Machine-learning estimates, not calculations

CoPt(001) [P4/mmm] grown on CaZn$_2$As$_2$(10-11) [P-3m1] by ML-r2SCAN+rVV10 (remark: this method failed a lab check: work of separation) → work of separation (WoS) 2.28 J/m²
MoTe$_2$(001) [P2$_1$/m] grown on TiAl(101) [P4/mmm] by ML-r2SCAN+rVV10 → work of separation (WoS) 1.13 J/m²
CaAg(001) [Cmcm] grown on ScPt(110) [Pm-3m] by ML-r2SCAN+rVV10 → work of separation (WoS) 1.69 J/m²
Ga(001) [Cmce] grown on ScB$_2$(10-11) [P6/mmm] by ML-r2SCAN+rVV10 → work of separation (WoS) 2.27 J/m²
Tl(0001) [P6$_3$/mmc] grown on Hf$_2$Ge(112) [I4/mcm] by ML-r2SCAN+rVV10 → work of separation (WoS) 1.87 J/m²
K$_2$PtS$_2$(001) [Immm] grown on SrCaSn(100) [Pnma] by ML-r2SCAN+rVV10 → work of separation (WoS) 0.74 J/m²
CuI(100) [F-43m] grown on BaSnO$_3$(110) [Pm-3m] by ML-r2SCAN+rVV10 → work of separation (WoS) 0.74 J/m²
PtIn$_2$(111) [Fm-3m] grown on Fe$_3$Si(111) [Fm-3m] by ML-r2SCAN+rVV10 → work of separation (WoS) 2.6 J/m²
B$_6$O(01-12) [R-3m] grown on CuBS$_2$(101) [I-42d] by ML-r2SCAN+rVV10 → work of separation (WoS) 2.27 J/m²
Li(110) coating on CaZrO$_3$(001) (orthorhombic perovskite structure) by ML-r2SCAN+rVV10 (remark: this method failed a lab check: a work of adhesion's change between two substrates) → interfacial cleavage energy 1.12 J/m²
V$_2$AlC(0001) [P6$_3$/mmc] grown on MgF$_2$(100) [P4$_2$/mnm] by ML-r2SCAN+rVV10 (remark: this method failed a lab check: work of separation) → work of separation (WoS) 0.81 J/m²
PdCu$_3$(111) [Pm-3m] grown on Na(111) [Im-3m] by ML-r2SCAN+rVV10 → work of separation (WoS) 1.44 J/m²
Mo$_2$N(001) [I4$_1$/amd] grown on PbF$_4$(001) [I4/mmm] by ML-r2SCAN+rVV10 (remark: this method failed a lab check: work of separation) → work of separation (WoS) 5.37 J/m²
I4/m Zr5Te4(110) on Pna21 ZnCl2(110) by ML-r2SCAN+rVV10 (remark: this method failed a lab check: work of separation) → work of separation (WoS) 0.6 J/m²
BaZnOS(011) [Cmcm] grown on Sr$_2$NI(0001) [R-3m] by ML-r2SCAN+rVV10 → work of separation (WoS) 0.64 J/m²
Pt(110) [Fm-3m] grown on GaSb(100) [F-43m] by ML-r2SCAN+rVV10 (remark: this method failed a lab check: work of separation) → work of separation (WoS) 3.26 J/m²
Ba$_2$PdF$_6$(100) [Cmce] grown on ZnAl$_2$Te$_4$(100) [I-4] by ML-r2SCAN+rVV10 → work of separation (WoS) 0.25 J/m²
Cr$_3$C$_2$(001) [Pnma] grown on NaCl(100) [Fm-3m] by ML-r2SCAN+rVV10 (remark: this method failed a lab check: work of separation) → work of separation (WoS) 0.53 J/m²
Cd(0001) coating on HfC(110) (rock salt structure) by ML-r2SCAN+rVV10 (remark: this method has passed no lab check, and failed one on pairs that react) → interfacial cleavage energy 2.51 J/m²
Pt$_3$Sn(111) coating on MgB$_2$(10−11) (aluminium diboride structure) by ML-r2SCAN+rVV10 (remark: this method has passed no lab check, and failed one on pairs that react) → interfacial cleavage energy 2.88 J/m²
AgAlTe$_2$(101) [I-42d] grown on YPO$_4$(100) [I4$_1$/amd] by ML-r2SCAN+rVV10 → work of separation (WoS) 0.49 J/m²
ZrIr$_3$(111) [Pm-3m] grown on SnSe(100) [Pnma] by ML-r2SCAN+rVV10 (remark: this method failed a lab check: work of separation) → work of separation (WoS) 1.96 J/m²
WSi$_2$(001) [I4/mmm] grown on InGaO$_3$(10-12) [P6$_3$/mmc] by ML-r2SCAN+rVV10 (remark: this method failed a lab check: work of separation) → work of separation (WoS) 2.39 J/m²
P21/c La2SiO5(100) on F-43m BN(110) by ML-r2SCAN+rVV10 → work of separation (WoS) 1.18 J/m²
LuIr$_2$(100) [Fd-3m] grown on ScS(100) [Fm-3m] by ML-r2SCAN+rVV10 → work of separation (WoS) 2.51 J/m²
Ta$_5$Ge$_3$(110) [I4/mcm] grown on CdSe(110) [F-43m] by ML-r2SCAN+rVV10 (remark: this method failed a lab check: work of separation) → work of separation (WoS) 1.97 J/m²
BaTiO$_3$(100) [Amm2] grown on SrSnO$_3$(010) [Pnma] by ML-r2SCAN+rVV10 → work of separation (WoS) 3.01 J/m²
Al(111) coating on Mo$_2$C(111) (ζ-Fe2N structure) by ML-r2SCAN+rVV10 (remark: this method has passed no lab check, and failed one on pairs that react) → interfacial cleavage energy 3.28 J/m²
Cs$_2$SnCl$_6$(100) [Fm-3m] grown on CdSnAs$_2$(110) [I-42d] by ML-r2SCAN+rVV10 → work of separation (WoS) 0.19 J/m²
CuAlS$_2$(110) [I-42d] grown on BaZnOS(110) [Cmcm] by ML-r2SCAN+rVV10 → work of separation (WoS) 1.13 J/m²
Pm-3m FeRh(111) on Fd-3m YNi2(100) by ML-r2SCAN+rVV10 → work of separation (WoS) 3.84 J/m²
Co(111) [Fm-3m] grown on LaLuO$_3$(001) [Pnma] by ML-r2SCAN+rVV10 (remark: this method failed a lab check: work of separation) → work of separation (WoS) 1.55 J/m²